compound & symmetry & theory & remark & result \\
\hline
LiSrBeO(BO₃) & P2₁ & ML-DFT-r2SCAN & - & static dielectric constant κ 8.5 \\
P-62m CaAgAs(10-10) on Fd-3m C(110), fit 4 & - & ML-r2SCAN+rVV10 & this method failed a lab check & work of separation W_sep 2.36 J/m2 \\
HfSb₂ & C2/m & ML-DFT-r2SCAN & - & bulk elastic modulus 82 GPa \\
CsSbRhF7 & Cc & ML-DFT-r2SCAN & - & high-frequency dielectric constant ε_∞ (r2SCAN) 2.75 \\
Rb₂NaSmF₆ & Fm-3m & ML-DFT-r2SCAN & - & high-frequency dielectric constant 2.05 \\
Zr₆InMoN₁₀ & F-43m & ML-DFT-PBEsol & - & elastic shear modulus 84 GPa \\
Cu₅ZnTi₄Ta₄O₂₄ & P222 & ML-DFT-HSE06 & - & high-frequency dielectric constant 5.21 \\
amorphous Se-Ta (36 at.% Ta, balance Se) & - & ML-r2SCAN with HSE06's shift & a learned potential made the glass; this method failed a lab check & estimated Tauc gap 2.12 eV \\
In₀.₄₃₇₅Ga₀.₅₆₂₅As₀.₃₇₅Sb₀.₆₂₅–GaSb heterointerface, strained to GaAs (001) & - & ML-HSE06 with spin–orbit coupling & this method failed a lab check & CBM of GaSb relative to In₀.₄₃₇₅Ga₀.₅₆₂₅As₀.₃₇₅Sb₀.₆₂₅ 0.30 eV \\
Al₀.₆₈₇₅In₀.₃₁₂₅As–Al₀.₇₅Ga₀.₂₅As heterointerface, strained to GaAs (001) & - & ML-HSE06 with spin–orbit coupling & this method failed a lab check & CBM of Al₀.₇₅Ga₀.₂₅As relative to Al₀.₆₈₇₅In₀.₃₁₂₅As 0.03 eV \\
TlAgTeF6 & P3 & ML-DFT-r2SCAN & - & high-frequency dielectric constant ε_∞ (r2SCAN) 2.92 \\
Co(0001) bonded to In₂O₃(110) (bixbyite type) & - & ML-r2SCAN+rVV10 with HSE06 band edges & - & Schottky barrier to the conduction band -0.25 eV \\